ML-HSE06 gives a phosphorus vacancy defect in CdInPS (space group R3m) (remark: further charges may be stable) a donor level (0/+) above Ev of 1.20 eV. ML-HSE06 predicts that hydrogen in an interstitial position in ordered Hg0.25Cd0.75Te (space group P-4m2) (remark: further charges may be stable) has a donor level (0/+) above Ev of 1.10 eV. ML-r2SCAN with HSE06 band edges gives N on O's site in CsSb(PO4)2 (space group P-3) (remark: further charges may be stable) a donor level (0/+) above Ev of 0.62 eV. ML-HSE06 gives hydrogen in an interstitial position in TiSn3O8 (space group Immm) (remark: further charges may be stable) a donor level (0/+) above Ev of 3.08 eV. ML-r2SCAN+rVV10 with HSE06 band edges gives a substitutional oxygen impurity at the fluorine site in PNF2 (space group Cmc21) (remark: further charges may be stable) a donor level (0/+) above Ev of 1.09 eV. ML-r2SCAN+rVV10 with HSE06 band edges gives a sulfur interstitial in B3PS3 (space group C2221) (remark: further charges may be stable) a donor level (0/+) above Ev of 0.46 eV. ML-HSE06 predicts that a substitutional aluminum impurity at the beryllium site in CsBe2H5 (space group P4132) (remark: further charges may be stable) has a donor level (0/+) above Ev of 4.61 eV. ML-r2SCAN with HSE06 band edges predicts that a substitutional manganese impurity at the scandium site in Sc2S3 (space group P-1) (remark: further charges may be stable) has a donor level (0/+) above Ev of 0.63 eV.